According to ML-r2SCAN+rVV10, a neutral Te vacancy in CsYTe2 (P63/mmc) (Te-rich) has a defect formation energy of 4.4 eV.
According to ML-r2SCAN+U, a neutral Si vacancy in Mg2SiO4 (Fd-3m) (Si-rich) has a defect formation energy of 14.5 eV.